# Estimates from a network trained on simulations for possibly hypothetical materials (not first-principles results)

an ML model of a dielectric-dependent hybrid + spin-orbit coupling run on SrTiO3/BaSnO3 heterojunction, pseudomorphic on SrSnO3(001) (remark: this method failed a lab check) finished: conduction-band offset (BaSnO3 minus SrTiO3) = -0.72 eV
an ML model of a dielectric-dependent hybrid + spin-orbit coupling run on KTaO3/Ba0.5Pb0.5ZrO3 heterojunction, pseudomorphic on GdScO3(001) (remark: this method failed a lab check) finished: conduction-band offset (Ba0.5Pb0.5ZrO3 minus KTaO3) = 1.05 eV
an ML model of a dielectric-dependent hybrid + spin-orbit coupling run on SrTiO3/BaSn0.5Ge0.5O3 heterojunction, pseudomorphic on LaScO3(001) (remark: this method failed a lab check) finished: conduction-band offset (BaSn0.5Ge0.5O3 minus SrTiO3) = -1.74 eV
an ML model of a dielectric-dependent hybrid + spin-orbit coupling run on KTaO3/LaAl0.5Sc0.5O3 heterojunction, pseudomorphic on CaZr0.5Sn0.5O3(001) (remark: this method failed a lab check) finished: conduction-band offset (LaAl0.5Sc0.5O3 minus KTaO3) = 2.64 eV
an ML model of a dielectric-dependent hybrid + spin-orbit coupling run on LaAl0.75In0.25O3/NaSbO3 on PrScO3(001) (remark: this method failed a lab check) finished: conduction-band offset (NaSbO3 minus LaAl0.75In0.25O3) = -3.75 eV
an ML model of a dielectric-dependent hybrid + spin-orbit coupling run on LaScO3/K0.5Na0.5Ta0.75Nb0.25O3 heterojunction, pseudomorphic on SrHfO3(001) (remark: this method failed a lab check) finished: conduction-band offset (K0.5Na0.5Ta0.75Nb0.25O3 minus LaScO3) = -2.61 eV
an ML model of a dielectric-dependent hybrid + spin-orbit coupling run on β-Al1.25In0.25Ga0.5O3/β-(Al0.625Ga0.375)2O3 heterojunction, pseudomorphic on β-Al0.5Ga1.5O3(−201) (remark: this method failed a lab check) finished: conduction-band offset (β-Al1.25Ga0.75O3 minus β-Al1.25In0.25Ga0.5O3) = 0.28 eV
an ML model of a dielectric-dependent hybrid + spin-orbit coupling run on β-(Al0.75Ga0.25)2O3/β-Ga2O3 heterojunction, pseudomorphic on β-Ga2O3(−201) (remark: this method failed a lab check) finished: conduction-band offset (β-Ga2O3 minus β-Al1.5Ga0.5O3) = -1.22 eV
an ML model of a dielectric-dependent hybrid + spin-orbit coupling run on BiAl0.5Sc0.5O3/Ba0.5Pb0.5ZrO3 heterojunction, pseudomorphic on LaInO3(001) (remark: this method failed a lab check) finished: conduction-band offset (Ba0.5Pb0.5ZrO3 minus BiAl0.5Sc0.5O3) = 1.14 eV
an ML model of a dielectric-dependent hybrid + spin-orbit coupling run on Sr0.5Ca0.5SnO3/La0.5Y0.5ScO3 heterojunction, pseudomorphic on LaAl0.75Ga0.25O3(001) (remark: this method failed a lab check) finished: conduction-band offset (La0.5Y0.5ScO3 minus Sr0.5Ca0.5SnO3) = 2.08 eV
an ML model of a dielectric-dependent hybrid + spin-orbit coupling run on β-(Al0.75Ga0.25)2O3/β-Al1.25In0.5Ga0.25O3 heterojunction, pseudomorphic on β-Al0.25In0.25Ga1.5O3(010) (remark: this method failed a lab check) finished: conduction-band offset (β-Al1.25In0.5Ga0.25O3 minus β-Al1.5Ga0.5O3) = -1.00 eV
an ML model of a dielectric-dependent hybrid + spin-orbit coupling run on BiGaO3/PbSn0.75Ti0.25O3 on SrSn0.75Ge0.25O3(001) (remark: this method failed a lab check) finished: conduction-band offset (PbSn0.75Ti0.25O3 minus BiGaO3) = 0.23 eV
an ML model of a dielectric-dependent hybrid + spin-orbit coupling run on BaSn0.5Ge0.5O3/Sr0.5Ca0.5Hf0.25Sn0.75O3 heterojunction, pseudomorphic on SrTiO3(001) (remark: this method failed a lab check) finished: conduction-band offset (Sr0.5Ca0.5Hf0.25Sn0.75O3 minus BaSn0.5Ge0.5O3) = 3.24 eV
an ML model of a dielectric-dependent hybrid + spin-orbit coupling run on β-Al1.5Ga0.5O3/β-Al1.25In0.25Ga0.5O3 on β-Ga2O3(010) (remark: this method failed a lab check) finished: conduction-band offset (β-Al1.25In0.25Ga0.5O3 minus β-Al1.5Ga0.5O3) = -0.72 eV
an ML model of a dielectric-dependent hybrid + spin-orbit coupling run on β-Al0.25In0.5Ga1.25O3/β-AlIn0.25Ga0.75O3 heterojunction, pseudomorphic on β-Al0.5Ga1.5O3(001) (remark: this method failed a lab check) finished: conduction-band offset (β-AlIn0.25Ga0.75O3 minus β-Al0.25In0.5Ga1.25O3) = 0.78 eV
an ML model of a dielectric-dependent hybrid + spin-orbit coupling run on β-Al0.25In0.25Ga1.5O3/β-AlIn0.25Ga0.75O3 heterojunction, pseudomorphic on β-Al0.75In0.25GaO3(010) (remark: this method failed a lab check) finished: conduction-band offset (β-AlIn0.25Ga0.75O3 minus β-Al0.25In0.25Ga1.5O3) = 0.63 eV